Within ML-r2SCAN meta-GGA, Er<sub>2</sub>Hf<sub>9</sub>Al<sub>9</sub>Si<sub>14</sub> (#4) is found to have a constant-volume specific heat capacity at 298 K of 0.291 J g⁻¹ K⁻¹.
CH<sub>3</sub>KN<sub>2</sub>O (#61) was studied in ML-r²SCAN+rVV10, where its constant-volume specific heat capacity at 298 K equals 1.02 J g⁻¹ K⁻¹.
Within ML-r2SCAN meta-GGA, YSc3Cu8Hg4Se16 (P-1) is found to have a constant-volume specific heat capacity at 298 K of 0.273 J g⁻¹ K⁻¹.
Be<sub>4</sub>ZrN<sub>4</sub> (#87) was studied in ML-r2SCAN meta-GGA, where its constant-volume specific heat capacity at 298 K equals 0.699 J g⁻¹ K⁻¹.